Machine-learning estimates, not calculations

## trigonal CdAs2O6 (10-10) grown on trigonal Pd3P2S8 (0001)
estimated r2SCAN+rVV10 results
work of separation: 0.13 J m-2

## cubic KHgF3 (110) grown on cubic SiC2N4 (100)
estimated r2SCAN+rVV10 results
work of separation: 0.74 J m-2

## Sc (0001)/MoN (10−10) interface
estimated r2SCAN+rVV10 results
remark: this method has passed no lab check, and failed one on pairs that react
work of separation: 3.83 J m-2

## cubic CdS (100) grown on rock-salt LiF (100)
estimated r2SCAN+rVV10 results
work of separation: 0.36 J m-2

## monoclinic InTaO4 (010) grown on orthorhombic YFeO3 (110)
estimated r2SCAN+rVV10 results
work of separation: 1.93 J m-2

## Ag(001) on ZrO2(111) (baddeleyite structure)
estimated r2SCAN+rVV10 results
remark: this method failed a lab check: a work of adhesion's change between two substrates
work of separation: 0.69 J m-2

## Al (111)/MgB2 (10−11) interface
estimated r2SCAN+rVV10 results
remark: this method has passed no lab check, and failed one on pairs that react
work of separation: 2.09 J m-2

## Fm-3m Au(110) on P4/mbm V3B2(201)
estimated r2SCAN+rVV10 results
work of separation: 3.26 J m-2

## WC-type MoP (10-11) grown on rhombohedral NaHF2 (11-20)
estimated r2SCAN+rVV10 results
remark: this method failed a lab check: work of separation
work of separation: 0.69 J m-2

## CuPd (110)/Sr2TiO4 (001) interface
estimated r2SCAN+rVV10 results
remark: this method failed a lab check: a work of adhesion's change between two substrates
work of separation: 1.07 J m-2

## I4/mmm HfH2(112) on P4/mmm K2PdCl4(001)
estimated r2SCAN+rVV10 results
remark: this method failed a lab check: work of separation
work of separation: 1.49 J m-2

## orthorhombic Ir2Si (001) grown on rhombohedral RbHoS2 (0001)
estimated r2SCAN+rVV10 results
remark: this method failed a lab check: work of separation
work of separation: 0.39 J m-2

## D03 LaMg3 (100) grown on cubic BeSe (100)
estimated r2SCAN+rVV10 results
remark: this method failed a lab check: work of separation
work of separation: 1.39 J m-2

## orthorhombic RuP2 (001) grown on cubic KBr (110)
estimated r2SCAN+rVV10 results
work of separation: 0.54 J m-2

## orthorhombic IrSi (010) grown on monoclinic Co2Al9 (101)
estimated r2SCAN+rVV10 results
work of separation: 3.7 J m-2

## R-3 BaSnF6(10-10) on Pbcn Rh2O3(100)
estimated r2SCAN+rVV10 results
work of separation: 1.09 J m-2

## orthorhombic GdAlO3 (110) grown on cubic K2Pt (111)
estimated r2SCAN+rVV10 results
work of separation: 1.14 J m-2

## tetragonal ZnGeAs2 (100) grown on monoclinic Al2O3 (100)
estimated r2SCAN+rVV10 results
work of separation: 0.25 J m-2

## hexagonal NbN (10-10) grown on cubic LaSe (100)
estimated r2SCAN+rVV10 results
work of separation: 2.1 J m-2

## tetragonal Hf2Ge (112) grown on rhombohedral Al2O3 (01-12)
estimated r2SCAN+rVV10 results
remark: this method failed a lab check: work of separation
work of separation: 1.99 J m-2

## Fm-3m LaH2(111) on Im-3m W(111)
estimated r2SCAN+rVV10 results
work of separation: 2.5 J m-2

## Os (0001)/Zr-terminated SrZrO3 (101) interface
estimated r2SCAN+rVV10 results
remark: this method failed a lab check: a work of adhesion's change between two substrates
work of separation: 1.57 J m-2

## bcc Na (110) grown on hexagonal HfB2 (10-11)
estimated r2SCAN+rVV10 results
work of separation: 1.41 J m-2

## α-V2C (010) grown on rhombohedral YOF (0001)
estimated r2SCAN+rVV10 results
remark: this method failed a lab check: work of separation
work of separation: 1.24 J m-2